Surrogate-model predictions

## polar orthorhombic HfO2, Sn-on-Hf substitution as a nearest neighbour of Ta on the Hf sublattice
ML-predicted HSE06 results
remark: shallow levels aren't counted
transition level above valence band (-4/-5): 5.55 eV

## crystalline InGaZnO4, with Ga and Zn ordered in rows, interstitial H next to interstitial N
ML-estimated HSE06 results
remark: shallow levels aren't counted
thermodynamic charge transition level (+1/0) from the valence band: 1.36 eV